However they are worded, all statements below give machine-learned estimates of the named method's results, not calculations or measurements. Some random noise has been added.

Within ML-predicted HSE06, the binding energy (drop in energy from two distant neutral defects to one neutral pair) for the Mn_i defect with one Se atom in place of a host As atom as its nearest neighbour in zinc-blende BAs comes to 0.2 eV.
System: Sn(100) on PtSi(111) (MnP structure) with 1.1e15 atoms/cm² of C where the two meet (remark: not checked against measurements); functional: ML-predicted r2SCAN; relaxed work of separation: 0.9 J/m2.
ML-predicted HSE06 puts the pair binding energy for the Li-on-Ce substitution next to the V_Ce defect in fluorite CeO2 (remark: all defects neutral) at -0.6 eV.
The ML-predicted HSE06 number for the pair dissociation energy (energy needed to split the neutral pair into isolated neutral defects) of a pair of adjacent defects in germanium comprising an extra F atom between lattice sites and a single Cr interstitial is 1.2 eV.
If ML-predicted r2SCAN+rVV10 is used for the Ir(111)-on-tetragonal zirconia-type HfO2(101) interface carrying 8.9 atoms of F per square nanometre (remark: this method failed a lab check: a work of adhesion's change between two substrates), the resulting relaxed work of separation (cost per unit area of detaching the film, with the impurity on the more favourable face) is 2.05 J/m².
Here the pairing energy (isolated neutral defects minus neutral pair, positive if bound) for a pair of adjacent defects in ZnO (P63mc) comprising one Ag atom in an interstitial position and a single P atom replacing Zn is given by ML-predicted HSE06 as about 1.0 eV.
We report the ML-predicted r2SCAN interfacial segregation energy for the Mn_i defect at the boundary between Si(111) and a film of Y5Ge3 (Mn5Si3 type) (remark: an idealized interface) as -1.80 eV.
In the ML-predicted HSE06 description of a pair of adjacent defects in fluorite CeO2 comprising the N_i defect and Pd occupying one Ce site, the defect binding energy (pair and separate parts all uncharged, positive means bound) is about 1.9 eV.
With exchange and correlation described by ML-predicted HSE06, the pairing energy (isolated neutral defects minus neutral pair, positive if bound) for the 1NN complex of Mn at a site normally held by Ge with substitutional Al on the Ge site in germanium is -0.2 eV.
When Ti3Ga on Si(111) with Ge substituting for Si at the interface (remark: an idealized interface) is treated with ML-predicted r2SCAN, the segregation energy is -0.1 eV.
Based on ML-predicted HSE06, the defect binding energy (pair and separate parts all uncharged, positive means bound) for a complex of S at a site normally held by Si and the V_Si defect at nearest-neighbour separation in SiGe, ordered as zinc blende (the real alloy is random) is estimated at about 2.2 eV.
With the ML-predicted HSE06 functional, the pair binding energy (energy of the isolated neutral defects minus that of the neutral pair) for In on the Si sublattice with Se on the O sublattice as its nearest neighbour in hafnon, HfSiO4 works out to 1.4 eV.
